Within ML-r2SCAN meta-GGA, H43B30N17C10 glass (2.376 g/cm3) (remark: a learned potential made the glass) is found to have a static relative permittivity εr of 7.12. Within ML-r2SCAN meta-GGA, Ca0.64Si0.36O1.15N0.14 glass (remark: a learned potential made the glass) is found to have a static relative permittivity εr of 11.3. (SiO2)0.686(Na2O)0.143(PbO)0.171 glass was studied in ML-r2SCAN meta-GGA (remark: a learned potential made the glass), where its static relative permittivity εr equals 6.98. Within ML-r2SCAN meta-GGA, Si0.64B0.36O0.64N0.79 glass (remark: a learned potential made the glass) is found to have a static relative permittivity εr of 5.56. B0.37Si0.32Y0.31O0.92N0.49 glass was studied in ML-r2SCAN meta-GGA (remark: a learned potential made the glass), where its static relative permittivity εr equals 10.1. Within ML-r2SCAN meta-GGA, (ZrO2)0.646(MgO)0.243(La2O3)0.058(TiO2)0.053 glass (remark: a learned potential made the glass) is found to have a static relative permittivity εr of 21.9. (P2O5)0.23(TiO2)0.421(SiO2)0.263(Na2O)0.086 glass was studied in ML-r2SCAN meta-GGA (remark: a learned potential made the glass), where its static relative permittivity εr equals 8.9. Within ML-r2SCAN meta-GGA, (SnO2)0.701(MgO)0.268(Ga2O3)0.031 glass (remark: a learned potential made the glass) is found to have a static relative permittivity εr of 13.7.